These calculated values have been blurred a little, so none is exact.

Modelling Br_i at the Si<sub>0.75</sub>Ge<sub>0.25</sub>/Si(001) heterointerface (1.69 x 10^14 cm^-2) (remark: the alloy is an ordered stand-in) with approximate r²SCAN, one finds that the bulk-to-interface segregation energy ΔE<sub>seg</sub> (Si<sub>0.75</sub>Ge<sub>0.25</sub> bulk reference) is about 0.06 eV.
Within approximate r²SCAN, the impurity energy at the interface relative to the Ge interior for F as an interstitial at the interface of Si0.5Ge0.5 on Ge(001) (0.78×10¹⁴ per cm²) (remark: the alloy is an ordered stand-in) comes to about -0.23 eV.
The bulk-to-interface segregation energy ΔE<sub>seg</sub> (Si<sub>0.75</sub>Ge<sub>0.25</sub> bulk reference) for Na as an interstitial at the interface of Si0.75Ge0.25 on Si(110) (1.19×10¹⁴ per cm²) (remark: the alloy is an ordered stand-in), according to approximate HSE, is 0.0 eV.
Here the impurity energy at the interface relative to the Ge interior for In in place of Ge or Si at the interface of Ge on Si(110) (1.59×10¹⁴ per cm²) is given by approximate HSE as 0.07 eV.
System: Sb replacing N at the interface between In<sub>0.25</sub>Ga<sub>0.75</sub>N and the GaN(0001) substrate (2.85 x 10^14 cm^-2); functional: approximate r²SCAN; bulk-to-interface segregation energy ΔE<sub>seg</sub> (In<sub>0.25</sub>Ga<sub>0.75</sub>N bulk reference): -0.2 eV.
Next is substitutional P on Ge or Si sites at the Si<sub>0.5</sub>Ge<sub>0.5</sub>/Si(001) interface (1.69 x 10^14 cm^-2) (remark: the alloy is an ordered stand-in), where approximate HSE puts the bulk-to-interface segregation energy ΔE<sub>seg</sub> (Si<sub>0.5</sub>Ge<sub>0.5</sub> bulk reference) at about -0.08 eV.
At the approximate r²SCAN level, the impurity energy at the interface relative to the Si interior for P replacing Ge or Si at the interface between Ge and the Si(001) substrate (0.84 x 10^14 cm^-2) is about 0.0 eV.
System: C replacing Ge or Si at the interface between Ge and the Si(111) substrate (0.65 x 10^14 cm^-2); functional: approximate r²SCAN; impurity energy at the interface relative to the Si interior: -0.11 eV.
We consider Cu_i at the Si<sub>0.5</sub>Ge<sub>0.5</sub>/Si(001) heterointerface (0.84 x 10^14 cm^-2) (remark: another sort of site lies lower; the alloy is an ordered stand-in), for which the approximate r²SCAN impurity energy at the interface relative to the Si interior is about -0.03 eV.
The value we adopt for the approximate r²SCAN impurity energy at the interface relative to the Si interior of Pb substituting for Ge or Si at the Si/Si<sub>0.75</sub>Ge<sub>0.25</sub>(001) interface (1.66 x 10^14 cm^-2) (remark: the alloy is an ordered stand-in) is 0.03 eV.
For reference, the approximate r²SCAN bulk-to-interface segregation energy ΔE<sub>seg</sub> (In<sub>0.5</sub>Ga<sub>0.5</sub>P bulk reference) for S in place of P at the interface of In0.5Al0.5P on In0.5Ga0.5P(001) (0.78×10¹⁴ per cm²) is 0.03 eV.
Using approximate HSE, we find that the bulk-to-interface segregation energy ΔE<sub>seg</sub> (GaP bulk reference) for Cu as an interstitial at the interface of GaP on Si(001) (1.69×10¹⁴ per cm²) is about -0.69 eV.
The approximate r²SCAN prediction for the bulk-to-interface segregation energy ΔE<sub>seg</sub> (Si<sub>0.5</sub>Ge<sub>0.5</sub> bulk reference) of S in place of Ge or Si at the interface of Si0.5Ge0.5 on Ge(001) (0.78×10¹⁴ per cm²) (remark: the alloy is an ordered stand-in) is 0.04 eV.
If approximate HSE is used for the Cd-for-Al or Cd-for-Ga substitution at the heterointerface of AlN on (0001)-oriented GaN (2.85 x 10^14 cm^-2), the resulting bulk-to-interface segregation energy ΔE<sub>seg</sub> (GaN bulk reference) is -0.03 eV.
